Crystal; Symmetry; Theory; Static relative permittivity
Mg2In3F7; Pbam; ML-r²SCAN; 25.0
ilmenite-type KO3Sb; -; ML-r2SCANh; 7.2